We used a machine-learned model to estimate what the named method would give for every value below; these are not calculations or measurements. Some random noise has been added.

We report the surrogate HSE06 hybrid DFT binding energy (positive if they attract) (between neutral defects) for As on O's site next to interstitial Zn in α-quartz SiO2 (P3221) as 4.5 eV.
Surrogate HSE06 hybrid DFT binding energy E_b (positive means attraction) for neutral pair from neutral constituents for As on O's site next to P on O's site in theta-Al2O3 (C2/m): 1.2 eV.
Within surrogate HSE06 hybrid DFT, the E$_b$ (neutral defects, isolated defects minus complex) for Ba on Al's site next to Mo on Al's site in theta-Al2O3 (C2/m) comes to 1.9 eV.
Q: What is the surrogate HSE06 hybrid DFT binding energy of the complex (neutral defects, isolated defects minus complex) for Co on Sc's site next to interstitial S in cubic Sc2O3 (Ia-3)? A: about 2.03 eV.
The surrogate HSE06 hybrid DFT functional places the complex binding energy for neutral defects (positive = bound) for Cr on Zn's site next to Ru on Zn's site in wurtzite ZnO (P63mc) at 1.7 eV.
Our surrogate HSE06 hybrid DFT estimate of the binding energy for neutral pair from neutral constituents (positive means attraction) for the H<sub>Se</sub>-Cu<sub>i</sub> complex in 2H-WSe<sub>2</sub> (P6<sub>3</sub>/mmc) is about 1.10 eV.
For the E$_{b}$ (> 0 is attractive) for neutral pair from neutral constituents for Mn in an interstitial position neighboring H in an interstitial position (Mn$_{\mathrm{i}}$–H$_{\mathrm{i}}$) in rutile GeO$_{2}$ (P4$_{2}$/mnm, tetragonal), the surrogate HSE06 hybrid DFT value is about 0.4 eV.
In the surrogate HSE06 hybrid DFT description of Pd on Ga's site next to Si on As's site in zinc-blende GaAs (F-43m), the binding energy (positive if they attract) (between neutral defects) is 0.34 eV.
For Pd on B's site next to interstitial Ni in cubic BAs (F-43m), surrogate HSE06 hybrid DFT gives the binding energy (positive if they attract) (between neutral defects) as 1.12 eV.
With surrogate HSE06 hybrid DFT, the complex binding energy (neutral pair from neutral constituents, positive = bound) for a bismuth–boron defect pair (Bi(Si)–B(i)) in quartz (silicon dioxide) (P3221) is 4.7 eV.
Method: surrogate HSE06 hybrid DFT; property: association energy (neutral defects, > 0 is attractive); structure: a V_As-Sb_As pair in GaAs (gallium monoarsenide); value: about 0.4 eV.
For reference, the surrogate HSE06 hybrid DFT binding energy of the complex for neutral pair from neutral constituents (positive = bound) for the hydrogen–germanium complex (H_O–Ge_Sr) in tetragonal strontium titanium oxide is 2.2 eV.
Going by surrogate HSE06 hybrid DFT, the binding energy Eb (energy cost of separating the pair) for neutral pair from neutral constituents for the chromium-boron pair (Cr_Cu–B_i) in cuprite red copper oxide should be 2.2 eV.
Going by surrogate HSE06 hybrid DFT, the pairing energy for neutral pair from neutral constituents (energy cost of separating the pair) for C on Zr's site next to Zn on Zr's site in HfZrO4 (Pc, an ordered alloy) should be 0.05 eV.
The surrogate HSE06 hybrid DFT value of the pairing energy for neutral pair from neutral constituents (positive = bound) for the boron interstitial complexed with the hafnium interstitial (B_{i}–Hf_{i}) in zinc-blende SiC is 2.1 eV.
Surrogate HSE06 hybrid DFT | an antimony dopant on a hafnium site complexed with an oxygen vacancy (Sb_Hf–V_O) in HfZrO4 (Pc, ordered alloy phase) | binding energy of the complex (energy cost of separating the pair) for neutral pair from neutral constituents | 1.7 eV
